Surrogate-model predictions

Compound  Theory  Remark  Work of separation [J/m²]
Pt (100) (Fm-3m) on YAg (100) (Pm-3m)  ML-predicted r2SCAN+rVV10  -  5.3
Pt2Ge (10-11) (P-62m) on SrZrN2 (10-14) (R-3m)  ML-predicted r2SCAN+rVV10  this method failed a lab check: work of separation  2
ScRh3 (100) (Pm-3m) on Au2O3 (010) (Fdd2)  ML-predicted r2SCAN+rVV10  this method failed a lab check: work of separation  4.7
Cmcm Pd3S(001) on Pm-3m CsHgF3(110)  ML-predicted r2SCAN+rVV10  this method failed a lab check: work of separation  1.1